According to ML-r2SCAN0, Ni2CdO3 (P-3m1) has an electronic contribution to the dielectric constant of 4.8. According to ML-r2SCAN+rVV10 with HSE06 band edges, monolayer GaSe on CuZn(110) (remark: this method failed a lab check) has an n-type barrier height of 1.0 eV. According to ML-HSE06, Li on Ca's site in CaZrV2O8 (I-4m2) (remark: further charges may be stable) has a donor level (0/+1) above Ev of 0.6 eV. According to ML-r2SCAN, a neutral P vacancy in Ga3AlP4 (P-43m) (P-rich) has a formation energy E_f of 4.3 eV.